The following values are all machine-learning estimates of the named functional's results, rather than calculations or measurements. Some random noise has been added.

We report the ML-estimated HSE06 defect-defect binding energy for Ge with Y on the Ge sublattice sitting right next to the Mg_Ge substitutional defect (remark: all defects neutral) as 2.5 eV.
The predicted binding energy (neutral pair relative to its separate neutral parts, positive if bound) for a complex of Sr at a site normally held by Ge and an interstitial Mn atom at nearest-neighbour separation in Ge (Fd-3m), using ML-estimated HSE06, is 2.3 eV.
For the neutral-interstitial binding energy for the complex formed when interstitial S joins a vacancy with two Sn on neighbouring lattice sites in germanium, the ML-estimated HSE06 value is about 2.8 eV.
Entry for the nearest-neighbour configuration of Re substituting for Ge and Re substituting for Ge in SiGe: ML-estimated HSE06 defect binding energy (pair and separate parts all uncharged, positive means bound) = 0.4 eV.
For Si (Fd-3m) with the In-on-Si substitution sitting right next to the Re-on-Si substitution, we find the ML-estimated HSE06 pair binding strength (energy by which the neutral pair lies below its separate neutral constituents) to be 0.0 eV.
The ML-estimated HSE06 prediction for the neutral complex binding energy of silicon containing substitutional Na on the Si site and a single Br atom replacing Si as nearest neighbours is 3.41 eV.
We consider P occupying one Ge site with a single Ni atom replacing Ge as its nearest neighbour in SiGe (F-43m), for which the ML-estimated HSE06 association energy (energy released on pairing, with all species neutral) is 1.2 eV.
Evaluating the interstitial binding energy (relative to the existing neutral cluster and a distant neutral interstitial, positive if bound) for the Zr_i defect bound to a complex of one vacancy and one As on adjoining lattice sites in Ge with ML-estimated HSE06 gives 2.41 eV.
Entry for the La-on-Ge substitution and a substitutional Sr atom side by side in germanium: ML-estimated HSE06 defect binding energy (pair and separate parts all uncharged, positive means bound) = about 1.9 eV.
The value we adopt for the ML-estimated HSE06 neutral complex binding energy of an extra Zn atom between lattice sites with Bi on a host lattice site as its nearest neighbour in germanium is about 0.29 eV.
With exchange and correlation described by ML-estimated HSE06, the interstitial detachment energy (cost of moving the added interstitial far from the cluster, all species neutral) for a single Na interstitial held at the vacancy-centred Al2V cluster in Ge is 1.2 eV.
The predicted pair stabilization energy (energy saved by combining two neutral defects into a neutral complex) for the nearest-neighbour configuration of one Cd atom in place of a host Si atom and substitutional Ru on the Si site in silicon, using ML-estimated HSE06, is about 0.56 eV.
At the ML-estimated HSE06 level, the binding energy (energy released when two neutral defects form a neutral pair) for Mg on the Ge sublattice with an extra Ag atom between lattice sites as its nearest neighbour in Ge is about 2.17 eV.
For reference, the ML-estimated HSE06 neutral-state binding energy for a complex of Y occupying one Si site and one La atom in place of a host Si atom at nearest-neighbour separation in silicon is 2.50 eV.
Density functional theory with ML-estimated HSE06 puts the interstitial binding energy (relative to the existing neutral cluster and a distant neutral interstitial, positive if bound) for Ge containing the Na_i defect attached to the vacancy-centred Sb2V cluster at 1.2 eV.
